# Estimates from a network trained on simulations for possibly hypothetical materials (not simulated directly)

a (001)-oriented tetragonal CaCo2P2 surface (space group I4/mmm, #139) was studied in ML-r²SCAN, where its work function equals 1.99 eV.